Estimates, from a fitted model

# ML-estimated lattice thermal conductivity [W/(m K)]; ML-estimated volume per atom [Å³/atom]; ML-estimated Debye temperature [kelvin]
Yb0.94Os4P11.5872Sb0.4828: 6.7 15.58 455
TaCoSi: 20 13.30 477
VW2O4: 15 11.26 379
Na3Be2Sn2Sb5: 1.4 27.0 201
EuCd1.96Be0.04Sb2: 1.3 29.5 182
Al2SbTe3: 1.7 31.2 195
Ag0.88InZn0.12Se2: 0.43 26.5 174
MgTiTe: 4.9 22.3 261
cubic Ca0.392Ba0.588Fe4P12.08 (Im-3): 9 14.37 646
hexagonal AlN0.99C0.01 (P63mc): 200 10.37 966
K3TbBi2Sb: 0.66 37.5 147
Nb0.81Os0.94Fe0.06Sb: 7.4 19.26 294
rhombohedral CrGeS3 (R-3): 6.1 19.49 297
Yb0.9024Eu0.0376Fe4P12.07: 8 13.81 628
KGdSeO: 3.2 22.6 261
BiSe0.25S0.75: 0.56 27.3 165
CeNi0.8Bi1.4Sb0.6: 1.7 25.5 198
Mg1.2Mn1.8Sb1.5Bi0.49Te0.01: 1.7 23.6 216
FeTb2Te: 3.4 24.7 219
La3GaSi3: 3.1 24.9 316
Al0.68In0.32CuTe2: 4.0 27.8 215
Ba2SrGa2: 1.0 37.7 151
Cu0.01Fe0.1Bi1.9Te2S: 0.66 30.7 162
BiGeTe3: 0.73 32.2 163
Cu0.01Bi2Te1.88Se0.12S: 0.70 31.0 166
cubic Er1.729Sr0.091Ni21Ge6 (Fm-3m): 3.5 12.33 382
HfCd2Bi2: 1.2 27.9 152
ErPdZr: 3.4 22.0 205
CuAuSn: 1.1 17.67 214
trigonal Ge2As2S5 (P-3m1): 2.1 23.4 227
Rb3AlAs2: 0.71 35.1 156
EuFe2N2: 9 12.93 387